ML-PBE0 predicts that Sr3BP3O12 in Cc has an ε_s of 8.5.